Estimates for ideal, clean interfaces

crystal; theory; remark; work of separation [J/m²]
P6/mmm TiB2(0001) on Fm-3m Cu(110); ML-predicted r2SCAN+rVV10; -; 4.28
CsCl-type NdCd(110) on top of C49 zirconium disilicide (021); ML-predicted r2SCAN+rVV10; -; 2.27
hexagonal LaCu₂(101̄1) on top of cubic strontium sulfide (100); ML-predicted r2SCAN+rVV10; this method failed a lab check: work of separation; 0.75
sillenite Bi₁₂GeO₂₀(110) on top of α-Ge₃N₄(101̄0); ML-predicted r2SCAN+rVV10; -; 1.65